Crystal & Functional & Remark & ΔVth [V] \\
\hline
a-SiO2/(Ra,Ho)Ox/a-HfO2 (interlayer with Ra:Ho = 50:50 and 10.9×10¹⁴ cations cm⁻²) & ML-r2SCAN & a learned potential made the glass; this method failed a lab check; the HfO2 is largely crystalline & -0.734 \\
amorphous SiO2/HfO2 stack with an oxide layer whose cations are 75% phosphorus and 25% thorium & ML-r2SCAN & a learned potential made the glass; this method failed a lab check; the HfO2 is largely crystalline & -0.512 \\
amorphous SiO2/HfO2 stack with an oxide layer whose cations are 50% gadolinium and 50% lanthanum & ML-r2SCAN & a learned potential made the glass; this method failed a lab check; the HfO2 is largely crystalline & -0.561 \\
amorphous SiO2/HfO2 stack with an oxide layer whose cations are 75% yttrium and 25% molybdenum & ML-r2SCAN & a learned potential made the glass; this method failed a lab check; the HfO2 is largely crystalline & -0.318 \\
amorphous SiO2/HfO2 with an oxide layer of 50% W and 50% Na, at 10.9×10¹⁴ cations/cm² & ML-r2SCAN & a learned potential made the glass; this method failed a lab check; the HfO2 is largely crystalline & -1.012 \\
amorphous SiO2/HfO2 stack with an oxide layer whose cations are 75% lanthanum and 25% zirconium & ML-r2SCAN & a learned potential made the glass; this method failed a lab check; the HfO2 is largely crystalline & -0.522 \\
amorphous SiO2/HfO2 stack with an oxide layer whose cations are 50% vanadium and 50% tungsten & ML-r2SCAN & a learned potential made the glass; this method failed a lab check; the HfO2 is largely crystalline & -0.216 \\
amorphous SiO2/HfO2 stack with an oxide layer whose cations are 75% strontium and 25% holmium & ML-r2SCAN & a learned potential made the glass; this method failed a lab check; the HfO2 is largely crystalline & -0.992 \\
amorphous SiO2/HfO2 with an oxide layer of Sr & ML-r2SCAN & a learned potential made the glass; this method failed a lab check; the HfO2 is largely crystalline & -1.148 \\
amorphous SiO2/HfO2 stack with an oxide layer whose cations are 75% promethium and 25% magnesium & ML-r2SCAN & a learned potential made the glass; this method failed a lab check; the HfO2 is largely crystalline & -0.521 \\
amorphous SiO2/HfO2 stack with an oxide layer whose cations are 75% lithium and 25% samarium & ML-r2SCAN & a learned potential made the glass; this method failed a lab check; the HfO2 is largely crystalline & -0.779 \\
amorphous SiO2/HfO2 with an oxide layer of 50% Cs and 50% Gd & ML-r2SCAN & a learned potential made the glass; this method failed a lab check; the HfO2 is largely crystalline & -1.185 \\
amorphous SiO2/HfO2 with an oxide layer of 75% Ni and 25% Tc & ML-r2SCAN & a learned potential made the glass; this method failed a lab check; the HfO2 is largely crystalline & -0.235 \\
amorphous SiO2/HfO2 with an oxide layer of 50% Sr and 50% Lu & ML-r2SCAN & a learned potential made the glass; this method failed a lab check; the HfO2 is largely crystalline & -0.745 \\
amorphous SiO2/HfO2 stack with an oxide layer whose cations are 50% calcium and 50% gadolinium & ML-r2SCAN & a learned potential made the glass; this method failed a lab check; the HfO2 is largely crystalline & -0.694 \\
amorphous SiO2/HfO2 stack with an oxide layer whose cations are 75% promethium and 25% vanadium & ML-r2SCAN & a learned potential made the glass; this method failed a lab check; the HfO2 is largely crystalline & -0.419 \\
amorphous SiO2/HfO2 stack with an oxide layer whose cations are 50% terbium and 50% zirconium & ML-r2SCAN & a learned potential made the glass; this method failed a lab check; the HfO2 is largely crystalline & -0.247 \\
amorphous SiO2/HfO2 stack with an oxide layer whose cations are 75% beryllium and 25% lanthanum & ML-r2SCAN & a learned potential made the glass; this method failed a lab check; the HfO2 is largely crystalline & -0.168 \\
amorphous SiO2/HfO2 stack with an oxide layer whose cations are 75% thorium and 25% zirconium & ML-r2SCAN & a learned potential made the glass; this method failed a lab check; the HfO2 is largely crystalline & -0.334 \\
a-SiO2/a-HfO2 (Po oxide layer, 3.6×10¹⁴ cations cm⁻²) & ML-r2SCAN & a learned potential made the glass; this method failed a lab check; the HfO2 is largely crystalline & -0.844 \\
amorphous SiO2/HfO2 stack with an oxide layer whose cations are 75% tantalum and 25% phosphorus & ML-r2SCAN & a learned potential made the glass; this method failed a lab check; the HfO2 is largely crystalline & -0.307 \\
amorphous SiO2/HfO2 stack with an oxide layer whose cations are 75% thallium and 25% niobium & ML-r2SCAN & a learned potential made the glass; this method failed a lab check; the HfO2 is largely crystalline & -0.978 \\
a-SiO2/a-HfO2 (Be oxide layer, 10.9×10¹⁴ cations cm⁻²) & ML-r2SCAN & a learned potential made the glass; this method failed a lab check; the HfO2 is largely crystalline & 0.054 \\
a-SiO2/(La,V)Ox/a-HfO2 (interlayer with La:V = 50:50 and 10.9×10¹⁴ cations cm⁻²) & ML-r2SCAN & a learned potential made the glass; this method failed a lab check; the HfO2 is largely crystalline & -0.386 \\